## NiCr₂Te₆ in R3̄m, #166
ML-r2SCAN+rVV10 results
g(E_F): 0.415 per eV per atom

## Pr₃Al₃P₂O₁₄ in Cmcm, #63
ML-DFT (r2SCAN) results
valence-band density-of-states effective mass: 5.1 m₀

## K₂SrZn₄CdS₂O₁₃ in I4̄c2, #120
ML-DFT (r2SCAN) results
vibrational free energy F_vib at T = 50 K: 70.3 meV atom⁻¹

## CrPd₆Sn in P4/mmm, #123
ML-DFT (r2SCAN) results
ε_2^inter(1.5 eV): 31.2

## Li₂SrSiS₄ in I4̄2m, #121
ML-DFT (r2SCAN) results
electron polaron effective mass: 0.63 m₀

## Cu13Zn9 in C2/m
ML-DFT (r2SCAN) results
g(E_F): 0.252 per eV per atom

## Na₆Tb₈O₁₂(O₂)₃ in P2₁/c, #14, (100) facet, from the bulk band edges
ML-hybrid DFT (HSE06) results
remark: 4f levels left out
CBM depth below vacuum: 0.76 eV

## ZnGa₇Rh₈ in Pc, #7
ML-DFT (r2SCAN) results
colour parameter L*: 75.5

## Na₂PbThSe₄ in P2/m, #10
ML-r2SCAN+rVV10 shifted to the HSE06 gap results
predicted optical absorption onset relative to E_g: 0.778 eV

## MgTi2Hf5 in I4/mmm
ML-DFT (r2SCAN) results
ε_2^inter(0.5 eV): 81

## MnCr(PO₄)₂ in P1, #1
ML-r2SCAN+U results
splitting between the lowest CB and the next like-spin CB: 0.43 eV

## Sr₃CuCeO₆ in R3̄c, #167
ML-r2SCAN+U results
largest gap in the vibrational density of states (VDOS): 11 cm-1